Approximate values: calculated results with some random noise added.

If approximate HSE06 is used for Be in place of Al or Ga at the interface of Al0.25Ga0.75N on GaN(0001) (2.85×10¹⁴ per cm²), the resulting energy relative to the main interface site (in place of Ga, in the third atomic layer of GaN) is about 0.00 eV.
The approximate HSE06 result for the energy relative to the main interface site (as an interstitial, in the interface) of interfacial Na_i in Si0.75Ge0.25/Si(110) (1.19 x 10^14 cm^-2) (remark: the alloy is an ordered stand-in) is 0.07 eV.
For the energy relative to the main interface site (in place of Ge, in the interior of Ge) for Mg in place of Ge at the interface of GaAs on Ge(110) (1.46×10¹⁴ per cm²), the approximate r²SCAN value is 0.4 eV.
Based on approximate HSE06, the energy relative to the main interface site (as an interstitial, in the interior of Si0.75Ge0.25) for the O interstitial at the interface between the Si layer and the underlying Si0.75Ge0.25(001) (1.66 x 10^14 cm^-2) (remark: the alloy is an ordered stand-in; a nearly equal site gives another shift) is estimated at about -0.03 eV.
With the approximate r²SCAN functional, the energy relative to the main interface site (in place of Sb, in the interior of GaSb) for substitutional N on the Sb site at the InAs/GaSb(001) interface (1.33 x 10^14 cm^-2) works out to about 0.3 eV.
As for In in place of Ge or Si at the interface of Si0.5Ge0.5 on Si(111) (1.95×10¹⁴ per cm²) (remark: the alloy is an ordered stand-in), the energy relative to the main interface site (in place of Ge, in the second atomic layer of Si0.5Ge0.5) with approximate HSE06 comes out at 0.05 eV.
Density functional theory with approximate HSE06 puts the energy relative to the main interface site (in place of P, in the interior of In0.5Al0.5P) for As in place of P at the interface of In0.5Al0.5P on In0.5Ga0.5P(001) (1.55×10¹⁴ per cm²) at about 0.07 eV.
In the case of substitutional S on the As site at the In0.5Al0.5As/In0.5Ga0.5As(001) interface (1.44 x 10^14 cm^-2), the energy relative to the main interface site (in place of As, in the second atomic layer of In0.5Al0.5As) from approximate HSE06 is about -0.01 eV.
With exchange and correlation described by approximate r²SCAN, the energy relative to the main interface site (in place of Ge, in the first atomic layer of Ge) for Mg replacing Ge or Si at the interface between Ge and the Si(001) substrate (1.69 x 10^14 cm^-2) is about 0.41 eV.
Within approximate HSE06, the energy relative to the main interface site (as an interstitial, in the interior of Si) for interfacial Cl_i in GaP/Si(001) (1.69 x 10^14 cm^-2) comes to 0.04 eV.
For the energy relative to the main interface site (in place of Ga, in the fourth atomic layer of In0.5Ga0.5As) for Sc substituting for Al, Ga or In at the In0.5Al0.5As/In0.5Ga0.5As(001) interface (1.44 x 10^14 cm^-2), the approximate HSE06 value is about -0.02 eV.
Approximate r²SCAN predicts the energy relative to the main interface site (in place of Si, in the second atomic layer of Si0.5Ge0.5) for the Si0.5Ge0.5/Si(111) heterojunction with B on an interfacial Ge or Si site (1.95 x 10^14 cm^-2) (remark: the alloy is an ordered stand-in) to be 0.06 eV.
Density functional theory with approximate r²SCAN puts the energy relative to the main interface site (as an interstitial, in the interface) for Li as an interstitial at the interface of Si0.5Ge0.5 on Ge(001) (1.55×10¹⁴ per cm²) (remark: the alloy is an ordered stand-in) at about -0.03 eV.
